Machine-learning estimates for possibly hypothetical materials (not first-principles results).

When a single barium impurity atom in bismuth (Bi) [R3̄m] is calculated with ML-r2SCAN+rVV10, the heat of solution from its element is -1.31 eV.

We ran ML-r2SCAN+rVV10 on C₉H₁₅F₃O₃ [P6₃] and found that its mean electron effective mass is 2.47 m_e.